# Learned estimates of DFT results (not simulated directly)

With ML-r2SCAN+rVV10 with HSE06 band edges, we obtain for the CdS (11-20) (P6<sub>3</sub>mc)/ZnSe<sub>2</sub> (110) (Pa-3) interface a VBM of the film relative to the substrate of -1.13 eV. With ML-r2SCAN+rVV10 with HSE06 band edges, we obtain for the NaCl (110) (Fm-3m)/TlCl (100) (Pm-3m) interface a VBM of the film relative to the substrate of -2.13 eV. With ML-r2SCAN+rVV10 with HSE06 band edges, we obtain for the LaAlO<sub>3</sub> (110) (Pm-3m)/MgO<sub>2</sub>H<sub>2</sub> (0001) (P-3m1) interface, coincidence cell 2 a VBM of the film relative to the substrate of -0.06 eV. With ML-r2SCAN+rVV10 with HSE06 band edges, we obtain for the Ge<sub>2</sub>As<sub>2</sub>Te<sub>5</sub> (0001) (P-3m1)/OsAs<sub>2</sub> (101) (Pnnm) interface a VBM of the film relative to the substrate of 0.12 eV. Calculations on P-3m1 MgBr2(0001) on R-3 YI3(0001) with ML-r2SCAN+rVV10 with HSE06 band edges yield a VBM of the film relative to the substrate of -1.15 eV. Calculations on the KH (100) (Fm-3m)/K<sub>2</sub>PtSe<sub>2</sub> (001) (Immm) interface with ML-r2SCAN+rVV10 with HSE06 band edges yield a VBM of the film relative to the substrate of -0.97 eV. With ML-r2SCAN+rVV10 with HSE06 band edges, we obtain for Pnma SrIn2O4(100) on Cm ScAl3N4(010) [wurtzite (11-20)] a VBM of the film relative to the substrate of -1.16 eV. With ML-r2SCAN+rVV10 with HSE06 band edges, we obtain for the Ge (100) (Fd-3m)/MgCO<sub>3</sub> (10-14) (R-3c) interface a VBM of the film relative to the substrate of 4.67 eV. With ML-r2SCAN+rVV10 with HSE06 band edges, we obtain for the PbF<sub>2</sub> (111) (Fm-3m)/PbSe (111) (Fm-3m) interface a VBM of the film relative to the substrate of -3.46 eV. Calculations on the PbS (100) (Fm-3m)/BaPdO<sub>3</sub> (100) (Pm-3m) interface with ML-r2SCAN+rVV10 with HSE06 band edges yield a VBM of the film relative to the substrate of 1.42 eV. With ML-r2SCAN+rVV10 with HSE06 band edges, we obtain for the GaN (11-20) (P6<sub>3</sub>mc)/SrTiO<sub>3</sub> (100) (Pm-3m) interface a VBM of the film relative to the substrate of 1.07 eV. Calculations on R-3c AlF3(01-12) on Fd-3m Si(111) with ML-r2SCAN+rVV10 with HSE06 band edges yield a VBM of the film relative to the substrate of -7.04 eV. Calculations on P2/c ScNbO4(010) on Pbcn MgNb2O6(010), fit 2 with ML-r2SCAN+rVV10 with HSE06 band edges yield a VBM of the film relative to the substrate of 0.12 eV. With ML-r2SCAN+rVV10 with HSE06 band edges, we obtain for the LaCuOSe (102) (P4/nmm)/MgPdF<sub>6</sub> (01-12) (R-3) interface a VBM of the film relative to the substrate of 3.30 eV. Calculations on the Bi<sub>12</sub>SiO<sub>20</sub> (100) (I23)/ZnSnSb<sub>2</sub> (100) (I-42d) interface with ML-r2SCAN+rVV10 with HSE06 band edges yield a VBM of the film relative to the substrate of -2.65 eV. Calculations on the Ag<sub>2</sub>SeO<sub>4</sub> (001) (Fddd)/Cd<sub>2</sub>GeAs<sub>4</sub> (100) (Pnma) interface with ML-r2SCAN+rVV10 with HSE06 band edges yield a VBM of the film relative to the substrate of -1.53 eV. Calculations on the LiH (100) (Fm-3m)/Si (110) (Fd-3m) interface, coincidence cell 2 with ML-r2SCAN+rVV10 with HSE06 band edges yield a VBM of the film relative to the substrate of -1.23 eV. Calculations on R-3m NaInS2(10-14) on I-4 CaAl2Te4(100), fit 2 with ML-r2SCAN+rVV10 with HSE06 band edges yield a VBM of the film relative to the substrate of 0.10 eV. With ML-r2SCAN+rVV10 with HSE06 band edges, we obtain for the GeSe (001) (Pnma)/Mg<sub>2</sub>Sn (111) (Fm-3m) interface a VBM of the film relative to the substrate of -0.95 eV. With ML-r2SCAN+rVV10 with HSE06 band edges, we obtain for I41/amd Mg2NF(001) on I41/a CaWO4(001) a VBM of the film relative to the substrate of 3.28 eV. Calculations on Pnma SrCaSi(100) on P63mc ZnO(10-10) with ML-r2SCAN+rVV10 with HSE06 band edges yield a VBM of the film relative to the substrate of 2.55 eV. Calculations on the OsP<sub>2</sub> (101) (Pnnm)/CaO (100) (Fm-3m) interface with ML-r2SCAN+rVV10 with HSE06 band edges yield a VBM of the film relative to the substrate of 2.27 eV. Calculations on the InBr (010) (Cmcm)/InSe (0001) (P6<sub>3</sub>/mmc) interface with ML-r2SCAN+rVV10 with HSE06 band edges yield a VBM of the film relative to the substrate of 1.05 eV. Calculations on the KYS<sub>2</sub> (10-14) (R-3m)/SiO<sub>2</sub> (10-11) (P3<sub>2</sub>21) interface, coincidence cell 2 with ML-r2SCAN+rVV10 with HSE06 band edges yield a VBM of the film relative to the substrate of 2.85 eV. Calculations on the InS (100) (Pnnm)/MgPSe<sub>3</sub> (0001) (R-3) interface with ML-r2SCAN+rVV10 with HSE06 band edges yield a VBM of the film relative to the substrate of -0.57 eV. With ML-r2SCAN+rVV10 with HSE06 band edges, we obtain for the BeSe (110) (F-43m)/AgGaS<sub>2</sub> (101) (I-42d) interface a VBM of the film relative to the substrate of -0.07 eV. Calculations on the PbS (100) (Fm-3m)/CaO<sub>2</sub>H<sub>2</sub> (0001) (P-3m1) interface with ML-r2SCAN+rVV10 with HSE06 band edges yield a VBM of the film relative to the substrate of 2.33 eV. Calculations on the NbRuSb (100) (F-43m)/Cs<sub>2</sub>O (10-14) (R-3m) interface with ML-r2SCAN+rVV10 with HSE06 band edges yield a VBM of the film relative to the substrate of 1.10 eV. Calculations on P42/mnm SnO2(100) on Pca21 HfO2(100) with ML-r2SCAN+rVV10 with HSE06 band edges yield a VBM of the film relative to the substrate of 0.01 eV. Calculations on the BaTiO<sub>3</sub> (100) (P4mm)/CdSe (10-10) (P6<sub>3</sub>mc) interface with ML-r2SCAN+rVV10 with HSE06 band edges yield a VBM of the film relative to the substrate of -1.85 eV. Calculations on the Mg<sub>2</sub>GeO<sub>4</sub> (111) (Fd-3m)/MgTe<sub>2</sub> (110) (Pa-3) interface, coincidence cell 2 with ML-r2SCAN+rVV10 with HSE06 band edges yield a VBM of the film relative to the substrate of -3.34 eV. With ML-r2SCAN+rVV10 with HSE06 band edges, we obtain for the Mg<sub>2</sub>Si (110) (Fm-3m)/BaMg<sub>2</sub>Sb<sub>2</sub> (0001) (P-3m1) interface a VBM of the film relative to the substrate of 0.47 eV.